ML estimates for possibly hypothetical materials (not simulated directly)

ML-r2SCAN+U+rVV10 gives KLiHgCl6 [C2, No. 5] a CBM effective mass of 8.0 m₀.
ML-r2SCAN+U+rVV10 gives Tl2MnCl5 [Cm, No. 8] a CBM effective mass of 2.73 m₀.
ML-r2SCAN+U predicts that Na2LaCeO4 [P2/m, No. 10] has a CBM effective mass of 1.06 m₀.
ML-DFT-r2SCAN predicts that Ra2PbTiO6 [Amm2] has a CBM effective mass of 0.38 m₀.
ML-r2SCAN+rVV10 predicts that AsSeAl2 [P1, No. 1] has a CBM effective mass of 0.44 m₀.
ML-r2SCAN+rVV10 predicts that Tl4SeCl2 [I-42d, No. 122] has a CBM effective mass of 0.44 m₀.
ML-r2SCAN+U gives MgFeCoO6 [R-3m] a CBM effective mass of 4.5 m₀.
ML-DFT-r2SCAN predicts that Na2AgPS4 [P3] has a CBM effective mass of 0.81 m₀.
ML-DFT-r2SCAN predicts that CdSnP14 [P2, No. 3] has a CBM effective mass of 0.96 m₀.
ML-DFT-r2SCAN predicts that Ce2NbHg2GeO5F9 [P-1, No. 2] has a CBM effective mass of 5.6 m₀.
ML-DFT-r2SCAN predicts that FrSrAs [P4/nmm, No. 129] has a CBM effective mass of 0.209 m₀.
ML-r2SCAN+U+rVV10 predicts that Sn5MnBr12 [C2/m, No. 12] has a CBM effective mass of 0.55 m₀.